Throughout this document, values are a machine-learned model's estimates of what the named functional would produce, not calculations or measurements. Some random noise has been added.

For reference, the ML-r2SCAN+rVV10 relaxed work of adhesion for the Ir(111)/Sr2TiO4(001) (K2NiF4 structure) stack with sulfur at 4.7 atoms per nm² between the layers (remark: this method failed a lab check: a work of adhesion's change between two substrates) is 0.7 J/m2.
Using ML-r²SCAN, we find that the minimum segregation energy (interface minus semiconductor interior, at the most favourable site) for substitutional antimony at the interface of SiGe3(001) with an overlayer of amorphous Ta0.8Zr0.2O2.4 (remark: an idealized interface; a learned potential made the glass) is -0.4 eV.
For the vacancy–rhenium complex (V_Sc–Re_Sc) in cubic scandium oxide, ML-HSE06 gives the E_b (neutral pair from neutral constituents, energy released on pairing) as about 2.9 eV.
We report the ML-HSE06 binding energy of the complex (positive if bound) for neutral pair from neutral constituents for a Na interstitial next to Al-site Cd in aluminum arsenide (AlAs) as 2.51 eV.
Estimated segregation energy (energy change on moving the dopant from inside the semiconductor to its most stable interface site) for an interstitial tungsten atom located at the Si(001)/Y5Ge3 boundary (remark: an idealized interface) (ML-r²SCAN): -2.08 eV.
Within ML-HSE06, the binding energy of the complex for neutral pair from neutral constituents (positive means attraction) for a nearest-neighbor P(Ge)–Niᵢ pair in diamond-cubic Ge (Fd3̄m) comes to about 0.5 eV.
Our ML-r²SCAN estimate of the interfacial work of separation (both surfaces relaxed, impurity retained by the one that binds it more strongly) for Nb2O5(110) (B-type pentoxide structure) covered first with carbon at 4.1 atoms per nm² and then with Ir(111) (remark: not checked against measurements) is about 0.4 J/m2.
In the case of fluorine incorporated on the oxygen sublattice paired with a manganese interstitial in cuprite (red copper oxide), the binding energy (neutral defects, positive if bound) from ML-HSE06 is 2.2 eV.
